HfO$_{6}$ (C2/c), neutral V$_{\mathrm{O}}$ center, O-rich; ML-r²SCAN; formation energy of the unrelaxed defect: 1.23 eV
I-42m Ag2ZnSnS4(001) on P-3m1 HfSe2(0001); ML-r2SCAN+rVV10 with HSE06 band edges; conduction band lineup (Ag$_{2}$ZnSnS$_{4}$ measured from HfSe$_{2}$): 0.65 eV
IrMgRhSi (F$\bar{4}$3m); ML-r²SCAN; σ$_{abs}$/V for a small spherical nanoparticle in water at λ = 700–1350 nm: 6.31 μm²/μm³
AuCu$_{5}$ (Cmmm); ML-r²SCAN; average speed of sound: 2.34 km/s
ordered GeMo$_{1.75}$W$_{0.25}$O$_{8}$ (Cmm2); ML-HSE06; estimated minimum vertical gap between the valence and conduction bands: 3.36 eV
ordered Mg$_{0.5}$Cd$_{0.5}$Te (P$\bar{3}$m1); ML-r²SCAN; C$_{12}$: 37 GPa
AlLaPt$_{2}$Ti (I$\bar{4}$m2); ML-r²SCAN; reflectivity (550 nm): 51.4 %
AsPd$_{2}$SbSr (P4/nmm); ML-r²SCAN; reflectivity (650 nm): 65.7 %
BiCa2GaO6 (R3); ML-r²SCAN; estimated hydrostatic deformation potential of the lowest direct gap (dE/d ln V): -6.27 eV
Cu$_{4}$Zn$_{4}$Zr (I4/mmm); ML-r²SCAN; bulk modulus: 125 GPa
Hf$_{7}$O$_{15}$Pb (P2$_{1}$); ML-r2SCAN+U; F$_{vib}$(200 K): 51.1 meV atom⁻¹
Ba$_{2}$Ge$_{5}$Zn$_{5}$ (Amm2); ML-r²SCAN; Poisson coefficient: 0.247